{"formula": "GeSe(100) covered by Co₂MnSn(110)", "xc": "ML-r2SCAN+rVV10 with HSE06 band edges", "remark": "this method failed a lab check", "n-SBH [eV]": 0.50}
{"formula": "BaSnO₃(100) covered by LaTe(100), fit 3", "xc": "ML-r2SCAN+rVV10 with HSE06 band edges", "remark": "this method failed a lab check", "n-SBH [eV]": -0.83}
{"formula": "Fm-3m Pb(110) on Pnma Mg2SiO4(100)", "xc": "ML-r2SCAN+rVV10 with HSE06 band edges", "remark": "this method failed a lab check", "n-SBH [eV]": 3.20}
{"formula": "P4/mmm Ba2Nb5O9(001) on P4/nmm LaSF(001), fit 2", "xc": "ML-r2SCAN+rVV10 with HSE06 band edges", "remark": "this method failed a lab check", "n-SBH [eV]": -0.31}
{"formula": "GaP(110) covered by TbHg(111)", "xc": "ML-r2SCAN+rVV10 with HSE06 band edges", "remark": "this method failed a lab check; 4f levels left out", "n-SBH [eV]": 1.16}
{"formula": "FeAs₂(010) covered by ScB₂(11-20)", "xc": "ML-r2SCAN+rVV10 with HSE06 band edges", "remark": "this method failed a lab check", "n-SBH [eV]": 0.32}
{"formula": "SiSe₂(110) covered by Pt(100)", "xc": "ML-r2SCAN+rVV10 with HSE06 band edges", "remark": "this method failed a lab check", "n-SBH [eV]": 0.87}
{"formula": "Zr₃GeO₈(101) covered by FeCo(110)", "xc": "ML-r2SCAN+rVV10 with HSE06 band edges", "remark": "this method failed a lab check", "n-SBH [eV]": 1.89}
{"formula": "ZnO(10-10) covered by LaRh₂(111)", "xc": "ML-r2SCAN+rVV10 with HSE06 band edges", "remark": "this method failed a lab check", "n-SBH [eV]": -0.13}
{"formula": "Ccce AuSn4(001) on P63mc CdS(11-20)", "xc": "ML-r2SCAN+rVV10 with HSE06 band edges", "remark": "this method failed a lab check", "n-SBH [eV]": 0.37}
{"formula": "monoclinic BiVO₄(010) covered by hexagonal C(0001)", "xc": "ML-r2SCAN+rVV10 with HSE06 band edges", "remark": "this method failed a lab check", "n-SBH [eV]": 0.24}
{"formula": "ScTaO₄(010) covered by NbAs(101)", "xc": "ML-r2SCAN+rVV10 with HSE06 band edges", "remark": "this method failed a lab check", "n-SBH [eV]": 1.38}
{"formula": "ZnO(11-20) covered by Li(110)", "xc": "ML-r2SCAN+rVV10 with HSE06 band edges", "remark": "this method failed a lab check", "n-SBH [eV]": -0.09}
{"formula": "rhombohedral Al₂O₃(0001) covered by VH₂(110)", "xc": "ML-r2SCAN+rVV10 with HSE06 band edges", "remark": "this method failed a lab check", "n-SBH [eV]": 4.27}
{"formula": "R-3m Y2C(0001) on Pm-3m KTaO3(110)", "xc": "ML-r2SCAN+rVV10 with HSE06 band edges", "remark": "this method failed a lab check", "n-SBH [eV]": -0.27}
{"formula": "LiC(101) covered by Cd(0001)", "xc": "ML-r2SCAN+rVV10 with HSE06 band edges", "remark": "this method failed a lab check", "n-SBH [eV]": 1.18}
{"formula": "IrAs₃(100) covered by NbB(001)", "xc": "ML-r2SCAN+rVV10 with HSE06 band edges", "remark": "this method failed a lab check", "n-SBH [eV]": 0.99}
{"formula": "GdAlO₃(001) covered by Hf₃AlN(001)", "xc": "ML-r2SCAN+rVV10 with HSE06 band edges", "remark": "this method failed a lab check; 4f levels left out", "n-SBH [eV]": 2.44}
{"formula": "Ag₂ZnSiS₄(010) covered by NbGe₂(0001)", "xc": "ML-r2SCAN+rVV10 with HSE06 band edges", "remark": "this method failed a lab check", "n-SBH [eV]": 1.36}
{"formula": "tetragonal PbTiO₃(100) covered by Ni₃Sn₄(100)", "xc": "ML-r2SCAN+rVV10 with HSE06 band edges", "remark": "this method failed a lab check", "n-SBH [eV]": 0.57}
{"formula": "LaN(100) covered by CoGa₃(001)", "xc": "ML-r2SCAN+rVV10 with HSE06 band edges", "remark": "this method failed a lab check", "n-SBH [eV]": -0.39}
{"formula": "P63/mmc Ti(0001) on F-43m AlAs(110)", "xc": "ML-r2SCAN+rVV10 with HSE06 band edges", "remark": "this method failed a lab check", "n-SBH [eV]": 0.63}
{"formula": "CaAgP(10-10) covered by NiSi₂(110)", "xc": "ML-r2SCAN+rVV10 with HSE06 band edges", "remark": "this method failed a lab check", "n-SBH [eV]": 0.03}
{"formula": "I41md TaAs(001) on Pnma LaYO3(100)", "xc": "ML-r2SCAN+rVV10 with HSE06 band edges", "remark": "this method failed a lab check", "n-SBH [eV]": 2.00}